Rough figures, taken from calculations and perturbed at random.

With approximate r2SCAN with HSE06 band edges, the Schottky barrier Φ_p for Ga3Ni on amorphous SiO2 (remark: a learned potential made the glass; doubtful) is 5.10 eV.
The approximate HSE06 functional places the pair binding energy (neutral defects, positive = bound) for S on C's site next to interstitial H in C (Fd-3m) at 2.87 eV.
Turning to the rhombohedral AlF3(11-20)/monoclinic HfO2(10-1) interface, the approximate r2SCAN+rVV10 with HSE06 band edges conduction band lineup (AlF3 measured from HfO2) amounts to about 0.8 eV.
The approximate r²SCAN upper bound on the migration barrier in the (1 0 0) plane for Be hopping between interstitial positions in monoclinic HfO2 (hafnium(IV) oxide) (P2_1/c, monoclinic, +2 charge state) is about 1.0 eV.
System: Br hopping between interstitial positions in cubic Y3Al5O12 (yttrium aluminium garnet) (Ia-3d, garnet, +1 charge state); functional: approximate HSE06; migration barrier for 3D diffusion: about 1.35 eV.
The interfacial segregation energy relative to bulk Si0.5Ge0.5 for substitutional Se on Ge or Si sites at the Si0.5Ge0.5/Si(001) interface (1.69×10¹⁴ per cm²) (remark: the alloy is an ordered stand-in), according to approximate HSE06, is 0.03 eV.
In the approximate HSE06 description of S-site O complexed with Mo-site Re (O_S–Re_Mo) in 2H-moly disulfide (P6_3/mmc) (remark: at or just beyond a band edge in HSE06), the (0/-1) thermodynamic transition level above the valence band edge is 1.58 eV.
Using approximate HSE06, we find that the pair binding energy (neutral defects, positive = bound) for substitutional Sb complexed with substitutional Se (Sb_Si–Se_Si) in diamond cubic elemental silicon (Fd-3m) is 0.7 eV.
